Estimated by a model fitted to DFT

## Al(111) bonded to LiGaO₂(100) (β-NaFeO2 structure)
ML-r2SCAN+rVV10 results
remark: this method failed a lab check: a work of adhesion's change between two substrates
work of separation: 1.92 J/m²

## CoAl(110) grown on Mg₂Ge(110)
ML-r2SCAN+rVV10 results
remark: this method failed a lab check: work of separation
work of separation: 2.14 J/m²

## Pbcn W2C(101) on P-6m2 LiPd(10-11)
ML-r2SCAN+rVV10 results
work of separation: 3.11 J/m²

## Na₂Se(110) grown on CuAlSe₂(110)
ML-r2SCAN+rVV10 results
work of separation: 0.59 J/m²

## Sb(0001) on ZrSiO4(101) (zircon structure)
ML-r2SCAN+rVV10 results
remark: this method failed a lab check: a work of adhesion's change between two substrates
work of separation: 0.42 J/m²

## P63/mmc V2GaC(0001) on P6/mmm LaCu2(0001)
ML-r2SCAN+rVV10 results
work of separation: 3.79 J/m²

## Ti(0001) on TiO2(110) (brookite structure)
ML-r2SCAN+rVV10 results
remark: this method failed a lab check: a work of adhesion's change between two substrates
work of separation: 3.64 J/m²

## Ta₂C(101̄0) grown on Ba₂ZnBi₂(010)
ML-r2SCAN+rVV10 results
remark: this method failed a lab check: work of separation
work of separation: 1.53 J/m²

## cubic TaN(100) grown on ThGe(100)
ML-r2SCAN+rVV10 results
work of separation: 2.16 J/m²

## ZrTe₅(010) grown on hexagonal CdS(101̄0)
ML-r2SCAN+rVV10 results
remark: this method failed a lab check: work of separation
work of separation: 0.27 J/m²

## Cu₂ZnSiTe₄(103) grown on Cu₂CdGeSe₄(103)
ML-r2SCAN+rVV10 results
work of separation: 1.26 J/m²

## Al(111) bonded to Sn-terminated CaSnO₃(010) (orthorhombic perovskite structure)
ML-r2SCAN+rVV10 results
remark: this method failed a lab check: a work of adhesion's change between two substrates
work of separation: 2.41 J/m²

## BeSiN₂(010) grown on Ca₂Si(100)
ML-r2SCAN+rVV10 results
work of separation: 1.75 J/m²

## MoP₂(111) grown on hexagonal Co(101̄1)
ML-r2SCAN+rVV10 results
work of separation: 3.9 J/m²

## Fd-3m LiGa(111) on Fm-3m Co2MnSi(110)
ML-r2SCAN+rVV10 results
work of separation: 1.94 J/m²

## Ti₅Al₂C₃(0001) grown on SnF₃(111)
ML-r2SCAN+rVV10 results
remark: this method failed a lab check: work of separation
work of separation: 3.92 J/m²

## Na₃Sb(0001) grown on BaAl₂O₄(0001)
ML-r2SCAN+rVV10 results
work of separation: 1.84 J/m²

## I41/a BaAu2O4(112) on P63mc CdSe(10-10)
ML-r2SCAN+rVV10 results
work of separation: 1.62 J/m²

## Cmcm ZrSi(010) on P63/mmc CuS(0001)
ML-r2SCAN+rVV10 results
work of separation: 1.57 J/m²

## LaCd(100) grown on FePt(101)
ML-r2SCAN+rVV10 results
work of separation: 3.3 J/m²

## CaBr₂(010) grown on NaScO₂(101̄4)
ML-r2SCAN+rVV10 results
work of separation: 0.4 J/m²

## Ta₅B₆(010) grown on HgCdTe₂(100) [zincblende (110)]
ML-r2SCAN+rVV10 results
remark: this method failed a lab check: work of separation
work of separation: 1.17 J/m²

## Sn(110) grown on DyH₂(111)
ML-r2SCAN+rVV10 results
work of separation: 1.3 J/m²

## Ti₂GaC(0001) grown on Rb₂S(110)
ML-r2SCAN+rVV10 results
remark: this method failed a lab check: work of separation
work of separation: 1.24 J/m²

## P63mc BeO(10-10) on P42/ncm AuI(001)
ML-r2SCAN+rVV10 results
work of separation: 0.28 J/m²

## Ni₂In₃(0001) grown on Au(111)
ML-r2SCAN+rVV10 results
work of separation: 2.21 J/m²

## SrPd₂(100) grown on TiAl₃(001)
ML-r2SCAN+rVV10 results
work of separation: 3.44 J/m²

## Ir₂Si(001) grown on Ba₂ZnN₂(001)
ML-r2SCAN+rVV10 results
remark: this method failed a lab check: work of separation
work of separation: 2.09 J/m²

## P63/mmc Co(0001) on P6/mmm MgB2(10-11)
ML-r2SCAN+rVV10 results
work of separation: 3.83 J/m²

## TaN(101̄0) (P6̄m2) grown on RuO₂(110)
ML-r2SCAN+rVV10 results
work of separation: 2.21 J/m²

## Al(100) grown on PrCd(111)
ML-r2SCAN+rVV10 results
work of separation: 1.85 J/m²

## Fd-3m HfMo2(100) on P4/nmm ZrS(001)
ML-r2SCAN+rVV10 results
work of separation: 2.72 J/m²